Machine-learning estimates, not calculations

ML-estimated HSE06 predicts that Ga on Be's site next to S on O's site in wurtzite BeO (space group P63mc) has an E_bind (isolated defects minus complex) for (Ga_Be-S_O)′′′ formed from Ga_Be′′′ + S_O× of 1.21 eV.